Surrogate-model predictions (not simulated directly).

Task: estimate the ML-r²SCAN result for Al2GeO5 (Pnma).
Answer: mean longitudinal polar phonon 84.3 meV

Task: estimate the ML-r²SCAN result for Cs3AsO4 (C2/c).
Answer: mean longitudinal polar phonon 27.5 meV

Q: What does ML-r²SCAN give for YAlTeO6 (P-31c)?
A: The mean longitudinal polar phonon is 71.3 meV.

Task: estimate the ML-r2SCAN+rVV10 and r2SCAN result for ordered AgInTe1.5S0.5 (C2).
Answer: mean longitudinal polar phonon 21.9 meV

Task: estimate the ML-r2SCAN+rVV10 and r2SCAN result for Fr2P2O6 (Immm).
Answer: mean longitudinal polar phonon 31.2 meV

Task: estimate the ML-r2SCAN+rVV10 and r2SCAN result for RbLaSe2 (rubidium lanthanum selenide) (R-3m).
Answer: mean longitudinal polar phonon 23.6 meV

Q: What does ML-r²SCAN give for BiScN4 (bismuth scandium nitride) (P2/c)?
A: The mean longitudinal polar phonon is 51.0 meV.

Q: What does ML-r²SCAN give for Sr2ScAsO6 (C2/m)?
A: The mean longitudinal polar phonon is 70.4 meV.